Learned estimates of DFT results for known or invented materials (not simulated directly).

ML-DFT-r2SCAN run on Ho2CoGeS5 in P-1, at 300 K finished: isotopically pure lattice thermal conductivity = 1.48 W/(m K)
ML-r2SCAN+rVV10 run on Sr2GaSbO in P2_1/m, at 300 K finished: isotopically pure lattice thermal conductivity = 3.2 W/(m K)